Estimated by a model fitted to DFT

We ran estimated r2SCAN on B in interstitial configuration, q = +1 in cuprite Cu2O and found that its hopping barrier for long-range diffusion is 0.9 eV.

When interstitial C diffusion in CdTe (F-43m) (zinc-blende, charge +2) is calculated with surrogate r2SCAN, the diffusion barrier is 0.79 eV.